Estimated by a model fitted to DFT

[surrogate DFT-HSE06] Si, Fe_{i}-Ti_{Si} complex (remark: shallow levels aren't counted): transition level ε(+/0) measured from the VBM = 0.78 eV
[surrogate DFT-HSE06] monoclinic ZrO2, C_{i}-Mg_{Zr} complex (remark: shallow levels aren't counted): transition level ε(-/2-) measured from the VBM = 3.7 eV
[ML-predicted DFT-HSE06] m-HfO2, Na_{Hf}-N_{O} complex (remark: shallow levels aren't counted): transition level ε(-/2-) measured from the VBM = 2.71 eV
[estimated DFT-HSE06] wurtzite GaN (space group P63mc), interstitial Cu next to interstitial H (remark: shallow levels aren't counted): transition level ε(2+/0) measured from the VBM = 2.14 eV
[ML-estimated DFT-HSE06] corundum (Al2O3), Co_{i}-Li_{Al} complex (remark: shallow levels aren't counted): transition level ε(-/2-) measured from the VBM = 7.68 eV
[ML-estimated DFT-HSE06] HfSiO4 (space group I41/amd), Al on Si's site next to Te on O's site (remark: shallow levels aren't counted): transition level ε(2+/+) measured from the VBM = 1.46 eV
[ML-estimated DFT-HSE06] HfZrO4 (hafnium zirconium oxide) (space group Pc, no. 7), Be_{Zr}-Be_{Zr} complex, an ordered alloy (remark: shallow levels aren't counted): transition level ε(0/2-) measured from the VBM = 1.67 eV
[surrogate DFT-HSE06] hexagonal La2O3 (space group P-3m1), I on O's site next to interstitial Cu (remark: shallow levels aren't counted): transition level ε(6+/5+) measured from the VBM = 0.19 eV
[ML-DFT-HSE06] hexagonal BN, Na_{i}-Co_{i} complex (remark: shallow levels aren't counted): transition level ε(2+/+) measured from the VBM = 3.13 eV
[ML-estimated DFT-HSE06] 4H-SiC (space group P63mc), Al on C's site next to As on Si's site (remark: shallow levels aren't counted): transition level ε(2+/+) measured from the VBM = 0.33 eV
[ML-estimated DFT-HSE06] monoclinic Ga2O3, Cr_{i}-Na_{Ga} complex (remark: shallow levels aren't counted): transition level ε(0/-) measured from the VBM = 3.77 eV
[ML-predicted DFT-HSE06] β-Si3N4, vanadium at an interstitial site next to Sn replacing Si (remark: shallow levels aren't counted): transition level ε(+/0) measured from the VBM = 2.59 eV
[ML-predicted DFT-HSE06] AlN (aluminum nitride), S_{N}-Fe_{Al} complex (remark: shallow levels aren't counted): transition level ε(+/0) measured from the VBM = 2.45 eV
[ML-DFT-HSE06] quartz (SiO2) (space group P3_221, no. 154), N_{i}-F_{i} complex (remark: shallow levels aren't counted): transition level ε(-/2-) measured from the VBM = 4.99 eV
[estimated DFT-HSE06] cubic Y2O3, Se_{O}-F_{O} complex (remark: shallow levels aren't counted): transition level ε(5+/4+) measured from the VBM = 0.16 eV
[estimated DFT-HSE06] CuAu-I ordered InGaAs2 (space group P-4m2), Al on In's site next to interstitial Cl, an ordered alloy (remark: shallow levels aren't counted): transition level ε(+/-) measured from the VBM = 0.45 eV